La5 Se4 Zn1 (No. 87) / ML-r2SCAN+rVV10 / wavelength at the reflectance minimum: 457 nm